A fitted model's guesses for possibly hypothetical materials (not simulated directly)

We ran ML-RPBE on the (110) monoclinic ZnV2Se4 surface in Cm, No. 8 and found that its Ead of H using RPBE is 0.4 eV.

When a Ni2Ga3/3C-SiC (110) Schottky contact is calculated with ML-r2SCAN, the interfacial energy σ is 2.4 J/m^2.

We ran ML-r²SCAN with HSE06 band edges on Mo5Si3 on AlP(110) (remark: this method failed a lab check) and found that its n-type SBH is 0.7 eV.

We ran ML-r2SCAN on cubic Ca6FeP5 in Im-3, No. 204 and found that its shear modulus G is 28 GPa.

We ran ML-r2SCAN on tetragonal ScReSn4 in I4/mcm, No. 140 and found that its incompressibility is 95 GPa.

We ran ML-r2SCAN on tetragonal CeGeO4 in I4_1/amd, No. 141 and found that its hole mass is 2.4 m₀.

When cubic Zr31TiN32 in Pm-3m, No. 221 is calculated with ML-r2SCAN, the plasma energy is 6.8 eV.

We ran ML-HSEsol on tetragonal K24SrHg7I40 in I-4m2, No. 119 and found that its predicted band-gap energy is 2.7 eV.

We ran ML-r²SCAN+rVV10 with HSE06 band edges on a F-43m BN (110)/P4_2/mnm NiF2 (110) junction, lattice match 2 and found that its valence band offset (BN relative to NiF2) is 1.5 eV.

When Y2Sc3In5 in Ibam is calculated with ML-r2SCAN, the incompressibility is 65 GPa.

We ran ML-r2SCAN on monoclinic V5FeNi5Mo in P2_1/c, No. 14 and found that its plasma energy is 2.6 eV.

We ran ML-r2SCAN on tetragonal Mg10Ga14Cu7NiPt28 in I4mm, No. 107 and found that its shear modulus G is 63 GPa.

When trigonal Rb2Ag4Te3 in P-3m1, No. 164 is calculated with ML-r²SCAN+D4, the E_form is -0.5 eV per atom.

We ran ML-r²SCAN+rVV10 on TaBO4 in I41/amd and found that its incompressibility is 315 GPa.

We ran ML-r2SCAN on tetragonal ZnAg2O4 in I4_1/a, No. 88 (temp. 300 K) and found that its phonon thermal conductivity of the isotopically pure crystal is 6 W/mK.

When the AlGaSb (Al content 93.75%)–AlAsSb (Sb content 68.75%) heterointerface, strained to In0.75Al0.25As (110) is calculated with ML-HSE06 with spin–orbit coupling (remark: this method failed a lab check), the conduction band offset (AlAs0.3125Sb0.6875 relative to Al0.9375Ga0.0625Sb) is 0.1 eV.